ML-HSE06 + spin-orbit coupling predicts that AlAs0.9375Sb0.0625/AlAs0.75Sb0.25 on Si(001) (remark: this method failed a lab check) has a band offset CBM(AlAs0.75Sb0.25) − CBM(AlAs0.9375Sb0.0625) of -0.01 eV. ML-HSE06 + spin-orbit coupling gives the junction between In0.375Al0.625P0.9375Sb0.0625 and Hg0.3125Zn0.6875S0.4375Te0.5625 (substrate: GaAs(110)) (remark: this method failed a lab check) a band offset CBM(Hg0.3125Zn0.6875S0.4375Te0.5625) − CBM(In0.375Al0.625P0.9375Sb0.0625) of -0.26 eV. ML-HSE06 + spin-orbit coupling gives the junction between ZnO and AlGaN (Al fraction 0.75) (substrate: GaN(10−10)) (remark: this method failed a lab check) a band offset CBM(Al0.75Ga0.25N) − CBM(ZnO) of 1.16 eV. ML-HSE06 + spin-orbit coupling predicts that the junction between AlGaP (Al fraction 0.625) and InAlAs (In fraction 0.25) (substrate: Al0.125Ga0.875P(001)) (remark: this method failed a lab check) has a band offset CBM(In0.25Al0.75As) − CBM(Al0.625Ga0.375P) of -0.13 eV. ML-HSE06 + spin-orbit coupling gives the junction between SiGe (Ge fraction 0.21875) and Si (substrate: Ge(001)) (remark: this method failed a lab check) a band offset CBM(Si) − CBM(Si0.78125Ge0.21875) of -0.17 eV. ML-HSE06 + spin-orbit coupling predicts that the junction between In0.75Ga0.25As0.5P0.5 and SiGe (Ge fraction 0.9375) (substrate: Al0.1875Ga0.8125As(001)) (remark: this method failed a lab check) has a band offset CBM(Si0.0625Ge0.9375) − CBM(In0.75Ga0.25As0.5P0.5) of 0.25 eV. ML-HSE06 + spin-orbit coupling gives the junction between InAlAs (In fraction 0.5625) and InAlP (In fraction 0.25) (substrate: In0.625Al0.375As(001)) (remark: this method failed a lab check) a band offset CBM(In0.25Al0.75P) − CBM(In0.5625Al0.4375As) of 0.04 eV. ML-HSE06 + spin-orbit coupling gives In0.1875Al0.375Ga0.4375Sb/Al0.3125Ga0.6875Sb on GaSb(110) (remark: this method failed a lab check) a band offset CBM(Al0.3125Ga0.6875Sb) − CBM(In0.1875Al0.375Ga0.4375Sb) of -0.02 eV. ML-HSE06 + spin-orbit coupling predicts that the junction between Hg0.125Zn0.875Se0.9375Te0.0625 and AlAsP (P fraction 0.625) (substrate: Si0.625Ge0.375(110)) (remark: this method failed a lab check) has a band offset CBM(AlAs0.375P0.625) − CBM(Hg0.125Zn0.875Se0.9375Te0.0625) of 0.13 eV. ML-HSE06 + spin-orbit coupling predicts that the junction between InAs and AlGaSb (Al fraction 0.75) (substrate: InP0.75Sb0.25(001)) (remark: this method failed a lab check) has a band offset CBM(Al0.75Ga0.25Sb) − CBM(InAs) of 1.32 eV. ML-HSE06 + spin-orbit coupling predicts that GaAs0.9375Sb0.0625/Al0.125Ga0.875As0.8125P0.1875 on GaAs(001) (remark: this method failed a lab check) has a band offset CBM(Al0.125Ga0.875As0.8125P0.1875) − CBM(GaAs0.9375Sb0.0625) of 0.22 eV. ML-HSE06 + spin-orbit coupling predicts that the junction between Al0.9375Ga0.0625As0.8125P0.1875 and AlGaP (Al fraction 0.1875) (substrate: GaAs(001)) (remark: this method failed a lab check) has a band offset CBM(Al0.1875Ga0.8125P) − CBM(Al0.9375Ga0.0625As0.8125P0.1875) of -0.05 eV. ML-HSE06 + spin-orbit coupling predicts that the junction between In0.3125Ga0.6875As0.75Sb0.25 and In0.5Al0.5As0.4375P0.5625 (substrate: GaAs(001)) (remark: this method failed a lab check) has a band offset CBM(In0.5Al0.5As0.4375P0.5625) − CBM(In0.3125Ga0.6875As0.75Sb0.25) of 0.42 eV. ML-HSE06 + spin-orbit coupling predicts that the junction between InGaSb (In fraction 0.375) and In0.875Al0.125As0.8125P0.1875 (substrate: Al0.125Ga0.875Sb(001)) (remark: this method failed a lab check) has a band offset CBM(In0.875Al0.125As0.8125P0.1875) − CBM(In0.375Ga0.625Sb) of -0.53 eV. ML-HSE06 + spin-orbit coupling predicts that the junction between AlAs and Al0.1875Ga0.8125As0.875P0.125 (substrate: Ge(110)) (remark: this method failed a lab check) has a band offset CBM(Al0.1875Ga0.8125As0.875P0.125) − CBM(AlAs) of 0.09 eV. ML-HSE06 + spin-orbit coupling gives the junction between Hg0.5625Zn0.4375S0.6875Te0.3125 and InP (substrate: InAs0.75P0.25(110)) (remark: this method failed a lab check) a band offset CBM(InP) − CBM(Hg0.5625Zn0.4375S0.6875Te0.3125) of 0.40 eV. ML-HSE06 + spin-orbit coupling predicts that In0.25Al0.6875Ga0.0625P/GaAs on GaAs(001) (remark: this method failed a lab check) has a band offset CBM(GaAs) − CBM(In0.25Al0.6875Ga0.0625P) of 0.06 eV. ML-HSE06 + spin-orbit coupling gives the junction between InAlAs (In fraction 0.6875) and In0.25Al0.75As0.3125Sb0.6875 (substrate: InP(001)) (remark: this method failed a lab check) a band offset CBM(In0.25Al0.75As0.3125Sb0.6875) − CBM(In0.6875Al0.3125As) of 0.69 eV. ML-HSE06 + spin-orbit coupling predicts that the junction between ZnMgSe (Zn fraction 0.1875) and AlAsP (P fraction 0.125) (substrate: In0.6875Ga0.3125As(001)) (remark: this method failed a lab check) has a band offset CBM(AlAs0.875P0.125) − CBM(Zn0.1875Mg0.8125Se) of -0.26 eV. ML-HSE06 + spin-orbit coupling predicts that the junction between AlAs and Al0.4375Ga0.5625As0.1875P0.8125 (substrate: GaAs(001)) (remark: this method failed a lab check) has a band offset CBM(Al0.4375Ga0.5625As0.1875P0.8125) − CBM(AlAs) of -0.11 eV. ML-HSE06 + spin-orbit coupling predicts that the junction between GaSb and ZnMgTe (Zn fraction 0.6875) (substrate: Al0.75Ga0.25Sb(110)) (remark: this method failed a lab check) has a band offset CBM(Zn0.6875Mg0.3125Te) − CBM(GaSb) of 0.69 eV. ML-HSE06 + spin-orbit coupling predicts that the junction between GaAsSb (Sb fraction 0.625) and GaAs (substrate: InP(001)) (remark: this method failed a lab check) has a band offset CBM(GaAs) − CBM(GaAs0.375Sb0.625) of -0.30 eV. ML-HSE06 + spin-orbit coupling gives the junction between AlAsSb (Sb fraction 0.3125) and InP (substrate: AlAs0.6875Sb0.3125(001)) (remark: this method failed a lab check) a band offset CBM(InP) − CBM(AlAs0.6875Sb0.3125) of -0.49 eV. ML-HSE06 + spin-orbit coupling predicts that In0.3125Al0.6875N/In0.0625Al0.9375N on AlN(0001) (remark: this method failed a lab check) has a band offset CBM(In0.0625Al0.9375N) − CBM(In0.3125Al0.6875N) of 1.32 eV.